Calculated results with some random noise added

compound & space group & system & theory & remark & result \\
\hline
lanthanum(III) oxide & P$\bar{3}$m1 & manganese interstitial migration, hexagonal, q = +3, unpaired electrons: 4 & approximate r2SCAN & The lowest form's or the saddle's largest moves, in the smaller cell and then in HSE06, add up to over 0.8 Å, so HSE06's value is less sure & migration barrier within the (0 0 1) plane 1.49 eV \\
germanium oxide & P4$_2$/mnm & iron interstitial migration, rutile, q = +3, unpaired electrons: 1 & approximate HSE06 & By the program's test, r2SCAN's top is a crossing of two electronic states, and not a smooth saddle; If the spin changes on the way, to 3 unpaired electrons, the barrier in r2SCAN in the smaller cell could be as low as 1.03 eV; If the spin changes on the way, to 5 unpaired electrons, the barrier in r2SCAN could be as low as 0.42 eV; In HSE06 the form with 5 unpaired electrons is 0.19 eV lower, and its own barrier is 0.32 eV & barrier to migration in the [0 0 1] direction 1.83 eV \\
beryllia & P6$_3$mc & germanium interstitial migration, wurtzite, q = 0 & approximate r2SCAN & - & migration barrier within the (0 0 1) plane 0.83 eV \\
gallium(III) arsenide & F$\bar{4}$3m & yttrium–vacancy pair moving on the gallium sublattice, zinc-blende, q = -3 & approximate r2SCAN & - & migration energy (E$_m$) for three-dimensional transport 1.83 eV \\
Rh & Fm-3m & Zr migration by the vacancy mechanism, fcc, on Rh's site, paired with a vacancy of Rh & approximate r2SCAN & - & migration energy (E$_m$) for three-dimensional transport 2.36 eV \\
zinc(II) sulfide & F$\bar{4}$3m & selenium–vacancy pair moving on the sulfur sublattice, zinc-blende, q = +2 & approximate HSE06 & - & migration energy (E$_m$) for three-dimensional transport 1.26 eV \\
carborundum & F$\bar{4}$3m & bismuth–vacancy pair moving on the silicon sublattice, 3C, q = -1, unpaired electrons: 2 & approximate r2SCAN & The final single points moved r2SCAN's barrier by +0.19 eV, so it depends on the k-points, or on which electronic state a run finds; At the lowest form or the saddle a carrier is only weakly bound, and spreads over much of the supercell; In HSE06 the form with 0 unpaired electrons is 0.09 eV lower, and its own barrier is 4.93 eV & migration energy (E$_m$) for three-dimensional transport 4.2 eV \\
hafnium dioxide & Pca2$_1$ & calcium interstitial migration, polar orthorhombic, q = +2 & approximate r2SCAN & r2SCAN's barrier changed by +0.47 eV from the smaller supercell to the larger, so it may not be converged in the cell's size & barrier to migration in the [0 0 1] direction 2.43 eV \\
germanium & Fd$\bar{3}$m & lithium interstitial migration, diamond-cubic, q = +1 & approximate r2SCAN & - & migration energy (E$_m$) for three-dimensional transport 0.63 eV \\
aluminium nitride & P6$_3$mc & silver interstitial migration, wurtzite, q = +1 & approximate r2SCAN & - & migration barrier within the (0 0 1) plane 0.61 eV \\
boron monoarsenide & F$\bar{4}$3m & molybdenum interstitial migration, zinc-blende, q = 0 & approximate HSE06 & In r2SCAN the search met a form with two or more host atoms on other elements' sites, 2.7 eV under the path's top & migration energy (E$_m$) for three-dimensional transport 3.13 eV \\
lithium metatantalate & R3c & fluorine interstitial migration, rhombohedral, q = +1 & approximate r2SCAN & The r2SCAN search in 80 sites also met a path whose top is at only about 2.2 eV; At the highest saddle the closed shell isn't the lowest electronic state & migration energy (E$_m$) for three-dimensional transport 3.27 eV \\
lanthanum aluminum oxide & R$\bar{3}$c & carbon interstitial migration, rhombohedral, q = -2 & approximate r2SCAN & - & migration energy (E$_m$) for three-dimensional transport 1.92 eV \\
gallium(III) phosphide & F$\bar{4}$3m & nitrogen–vacancy pair moving on the phosphorus sublattice, zinc-blende, q = -1 & approximate r2SCAN & - & migration energy (E$_m$) for three-dimensional transport 2.51 eV \\
nickel monosilicide & Pnma & arsenic–vacancy pair moving on the silicon sublattice, orthorhombic & approximate r2SCAN & - & barrier to migration in the [0 1 0] direction 1.67 eV \\
zirconium oxide & P2$_1$/c & strontium–vacancy pair moving on the zirconium sublattice, monoclinic, q = -6 & approximate r2SCAN & The guest and the vacancy have formal charges of one sign, so they may repel, and be kept together only by the definition & barrier to migration in the [0 1 0] direction 2.69 eV \\
elemental silicon & Fd$\bar{3}$m & hafnium interstitial migration, diamond-cubic, q = 0, unpaired electrons: 2 & approximate HSE06 & If the spin changes on the way, to 0 unpaired electrons, the barrier in HSE06 could be as low as 2.17 eV & migration energy (E$_m$) for three-dimensional transport 2.25 eV \\
titanium & P6$_3$/mmc & tungsten–vacancy pair moving on the titanium sublattice, hcp & approximate r2SCAN & - & migration barrier within the (0 0 1) plane 0.55 eV \\
SnO & P4/nmm & Ge migration by the interstitial mechanism, tetragonal, charge +2 & approximate r2SCAN & - & migration barrier within the (0 0 1) plane 0.46 eV \\
aluminium arsenide & F$\bar{4}$3m & nickel interstitial migration, zinc-blende, q = 0 & approximate r2SCAN & - & migration energy (E$_m$) for three-dimensional transport 0.71 eV \\
iridium & Fm$\bar{3}$m & manganese–vacancy pair moving on the iridium sublattice, fcc & approximate r2SCAN & - & migration energy (E$_m$) for three-dimensional transport 2.53 eV \\
tantalum mononitride & P$\bar{6}$m2 & magnesium–vacancy pair moving on the tantalum sublattice, WC-type & approximate r2SCAN & - & migration barrier within the (0 0 1) plane 2.95 eV \\
aluminium oxide & C2/m & sulfur interstitial migration, θ-phase, q = 0 & approximate r2SCAN & - & barrier to migration in the [0 1 0] direction 0.46 eV \\
BN & F-43m & Cl migration by the interstitial mechanism, zinc-blende, charge -1 & approximate r2SCAN & The final single points moved r2SCAN's barrier by +0.13 eV, so it depends on the k-points, or on which electronic state a run finds; At the highest saddle the closed shell isn't the lowest electronic state; If the spin changes on the way, to 2 unpaired electrons, the barrier in r2SCAN in the smaller cell could be as low as 2.69 eV & migration energy (E$_m$) for three-dimensional transport 2.62 eV \\